Machine-learning estimates, not calculations

We ran estimated HSE06 on a single N atom replacing S with Al occupying one Mo site as its nearest neighbour in bulk 2H-MoS2 and found that its charge-neutral pair binding energy is 0.43 eV.

When the W_Al substitutional defect paired with N occupying one O site at nearest-neighbour distance in theta-Al2O3 is calculated with ML-predicted HSE06, the pair binding energy for a Fermi level at the valence band's top is -1.79 eV.